Estimates, from a fitted model

# ML-estimated Poisson's ratio; ML-estimated thermal conductivity [W/m·K]; ML-estimated volume per atom [Å³]; ML-estimated energy of formation [eV/atom]
IrAl2, 0.26, 51, 14.83, -0.83
Rh0.85Ru0.15, 0.26, 114, 13.74, 0.00
Co4.896B2.984Ni0.108W0.012 (P63/mcm), 0.29, 17.7, 8.82, -0.26
Ce0.04La1.96C2.566, 0.29, 2.48, 18.55, -0.36
Ba0.42Ni4Sb6.49Sn5.51, 0.27, 21.2, 22.7, -0.28
Ir7Dy2N3, 0.32, 11.9, 13.91, -0.43
Ta0.03Nb0.97Br0.964, 0.30, 2.30, 23.4, -0.75
InMnZr4N4, 0.27, 7.5, 13.52, -1.45